Under ambient conditions, P4S3N5Cl3 has an ML-estimated band gap of 4.11 eV.

Under ambient conditions, the zinc indium nickel sulfide Zn2InNiS4 has an ML-estimated Debye temperature of 309 K.

Under ambient conditions, the lithium iron nitride Li2.4Fe0.6N has an ML-estimated band gap of 0.47 eV.

Under ambient conditions, the magnesium vanadium oxide Mg0.58V1.42O3 has an ML-estimated melting point T_m of 2083 K.